Surrogate-model predictions

P6/mmm MgB2(10-10) on P-3m1 MgI2(0001)
functional: surrogate r²SCAN+rVV10
remark: this method failed a lab check: work of separation
interfacial work of separation: 0.4 J m-2

cubic LaPt2 (110) covered by hexagonal Cd (0001)
functional: surrogate r²SCAN+rVV10
interfacial work of separation: 2.1 J m-2